ML-r²SCAN+rVV10 gives MgCu₂GeTe₄ [I4̄2m, No. 121] (temperature: 300) a lattice contribution to the thermal conductivity at 300 K (directional average, single isotope per element, r2SCAN + BTE) of 6.4 W m-1 K-1. ML-r²SCAN+U gives MnBr₂·2H₂O [C2/m, No. 12] (at 300 K) a phonon thermal conductivity of the isotopically pure crystal of 1.46 W m-1 K-1. ML-r²SCAN+rVV10 gives InK₃As₂ [Ibam, No. 72] (temperature: 300) a lattice contribution to the thermal conductivity at 300 K (directional average, single isotope per element, r2SCAN + BTE) of 0.83 W m-1 K-1. ML-r²SCAN+rVV10 predicts that Tb3InS6 [Pnnm] (at 300 K) has a phonon thermal conductivity of the isotopically pure crystal of 1.78 W m-1 K-1.